# Predictions of a model fitted to DFT for known or invented materials (not first-principles results)

ML-r2SCAN run on Er3TmAl12C12 (space group C2) finished: total (electronic + ionic) dielectric constant = 37
ML-r2SCAN+rVV10 run on AgBi3 (space group R-3m), (10-17) face finished: specific surface energy = 0.5 J/m^2
ML-HSE06 run on KTaO3 (space group Amm2), (010) surface, from the bulk band edges finished: IP = 7.5 eV
ML-r2SCAN+rVV10 with HSE06 band edges run on Ru(0001)–HfSiO4(100) interface finished: n-type SBH = 2.9 eV